compound & functional & interfacial energy γ [J/m2] \\
\hline
CuGa$_2$ deposited on ZnSe(001) & ML-r2SCAN meta-GGA & 0.60 \\
Hf$_4$CuSi$_4$ deposited on diamond(110) & ML-r2SCAN meta-GGA & 3.52 \\